# Surrogate-model predictions for known or invented materials

Hf$_3$Al/a-ZrO$_2$ by ML-DFT-r2SCAN (remark: a learned potential made the glass; this method failed a lab check) => effective work function of the metal on the dielectric 3.71 eV
Mo$_3$Sn/a-ZrO$_2$, with 4.5 interfacial O atoms per nm² by ML-DFT-r2SCAN (remark: a learned potential made the glass; this method failed a lab check) => effective work function of the metal on the dielectric 4.42 eV